Q: What does ML-HSE06 give for FeK2OF5 (space group Cmcm, no. 63)?
A: The ε_inf is 2.18.

Task: estimate the ML-r2SCAN result for Tl6Ge2O7 (space group P-3).
Answer: ε_elec from r2SCAN 5.21

Task: estimate the ML-r2SCAN0 result for ZrY3SrSN9O29 (space group P2_12_12_1, no. 19).
Answer: ε_inf 2.43

Task: estimate the ML-r2SCAN result for ZnRa3S2O2 (space group R-3m, no. 166).
Answer: ε_elec from r2SCAN 4.41